Properties predicted by machine learning for real and hypothetical materials (not simulated directly).

ML-r2SCAN+rVV10 with HSE06 band edges run on GaTe monolayer in contact with Ta (111) (remark: this method failed a lab check) finished: electron barrier height = 1.22 eV